Estimates, from a fitted model

Columns: ML-estimated total thermal conductivity [W/mK]; ML-estimated melting point [K]; ML-estimated shear modulus [GPa]
cobalt tin oxide (Co3SnO3), 2.56, 1300, 53
ruthenium antimonide (RuSb3), 4.72, 1300, 58
SiGe2O6, 9.4, 1400, 38.4
calcium selenide (Ca2Se), 2.81, 1800, 23.1
copper platinum oxide (CuPt2O4), 8.0, 1300, 42.2
TaKAs2O8, 3.00, 1300, 24.9
niobium nickel phosphide (NbNiP8), 6.8, 1300, 97
zinc cobalt sulfide (Zn0.2Co0.8S), 5.1, 1500, 35.5